The numbers that follow are not calculations or measurements: all are machine-learned estimates of what the specified method would give. Some random noise has been added.

This section concerns an extra Li atom between lattice sites at the boundary between Ge(100) and a film of TaRu (remark: an idealized interface), whose segregation energy (negative when the best interface site is more stable than a site inside the semiconductor) in ML-predicted DFT (r2SCAN) is -0.66 eV.
In the ML-predicted DFT (r2SCAN) description of the C-on-Si substitution in the interfacial region of Zr5Ge3/Si(100) (remark: an idealized interface), the interfacial segregation energy (energy at the preferred interface site, taking the semiconductor interior as zero) is -0.9 eV.
If ML-predicted DFT (r2SCAN) is used for the Na interstitial at the boundary between SiGe(110) and a film of Mo3Si (remark: an idealized interface), the resulting segregation energy is -0.8 eV.
The short answer is that the ML-predicted DFT (r2SCAN) best-site segregation energy (interface minus semiconductor interior) for one N atom in place of a host Si atom at the interface of a-Al2Ti2O7 on Si(100) (remark: an idealized interface; a learned potential made the glass) is about -1.7 eV.
Question: For the Ru interstitial at the boundary between Si(100) and a film of BaGe (remark: an idealized interface), what is the best-site segregation energy in ML-predicted DFT (r2SCAN)? Answer: -0.5 eV.
The ML-predicted DFT (r2SCAN) functional places the interfacial segregation energy for Mo on Ge(100) with Bi at a site normally held by Ge at the interface (remark: an idealized interface) at about -1.26 eV.
Estimated minimum segregation energy (interface minus semiconductor interior, at the most favourable site) for substitutional Se sitting between the Ti2Pd (relaxed from COD 1522585) film and the Si(110) surface (remark: an idealized interface) (ML-predicted DFT (r2SCAN)): about -2.8 eV.
